Estimated by a model fitted to DFT

- cubic potassium fluoride (100)/monoclinic indium germanate (010) interface: ML-estimated r²SCAN+rVV10 ideal work of separation (W_sep) 0.7 J/m2
- Fm-3m Au(111) on P-3m1 Ta2C(01-11): ML-estimated r²SCAN+rVV10 ideal work of separation (W_sep) 3 J/m2
- cubic actinium dihydride (110)/cubic cesium bromide (110) interface: ML-estimated r²SCAN+rVV10 (remark: this method failed a lab check: work of separation) ideal work of separation (W_sep) 0.7 J/m2
- Fm-3m ZrN(100) on Pnma IrSi(010): ML-estimated r²SCAN+rVV10 ideal work of separation (W_sep) 2.6 J/m2
- CuAu(101) on SrO(110) (rock salt structure): ML-estimated r²SCAN+rVV10 (remark: this method failed a lab check: a work of adhesion's change between two substrates) separation work 1.2 J/m2
- trigonal CaZn₂As₂(0001)/cubic gallium arsenide (111)A interface: ML-estimated r²SCAN+rVV10 ideal work of separation (W_sep) 1.1 J/m2
- Fd-3m LiGa(100) on Pm-3m Ca3SnO(100): ML-estimated r²SCAN+rVV10 (remark: this method failed a lab check: work of separation) ideal work of separation (W_sep) 1 J/m2
- Fd-3m LuRh2(100) on P4/nmm WO3(001): ML-estimated r²SCAN+rVV10 (remark: this method failed a lab check: work of separation) ideal work of separation (W_sep) 2.9 J/m2